ML-r2SCAN with HSE06 band edges predicts that Ni2In on top of c-BN(001) (remark: this method failed a lab check) has an n-type Schottky barrier height of 3.43 eV.
ML-r2SCAN with HSE06 band edges gives LaPt5 on β-Ga2O3(-201) (remark: this method failed a lab check) an n-type Schottky barrier height of 0.54 eV.
ML-r2SCAN with HSE06 band edges predicts that PdAs2 on top of ZnO(000-1) (remark: this method failed a lab check) has an n-type Schottky barrier height of 1.00 eV.
ML-r2SCAN with HSE06 band edges predicts that YZn3 on top of GaAs(110) (remark: this method failed a lab check) has an n-type Schottky barrier height of 0.45 eV.
ML-r2SCAN with HSE06 band edges gives ScSe on InAlP2(001) (remark: this method failed a lab check) an n-type Schottky barrier height of 1.12 eV.
ML-r2SCAN with HSE06 band edges predicts that TaV2 on top of AlN(0001) (remark: this method failed a lab check) has an n-type Schottky barrier height of 2.91 eV.
ML-r2SCAN with HSE06 band edges predicts that HfW2 on top of InP(001) (remark: this method failed a lab check) has an n-type Schottky barrier height of 0.31 eV.
ML-r2SCAN with HSE06 band edges predicts that ZrN on top of Ge(110) (remark: this method failed a lab check) has an n-type Schottky barrier height of 0.66 eV.
ML-r2SCAN with HSE06 band edges predicts that Fe3Si on top of ZnO(10-10) (remark: this method failed a lab check) has an n-type Schottky barrier height of -0.12 eV.
ML-r2SCAN with HSE06 band edges gives YRh2 on top of SiGe(001) (remark: this method failed a lab check) an n-type Schottky barrier height of 0.54 eV.
ML-r2SCAN with HSE06 band edges gives ZrGa2 on top of α-Ga2O3(0001) (remark: this method failed a lab check) an n-type Schottky barrier height of 0.25 eV.
ML-r2SCAN with HSE06 band edges gives Nb3Ga on top of InAs(001) (remark: this method failed a lab check) an n-type Schottky barrier height of -0.37 eV.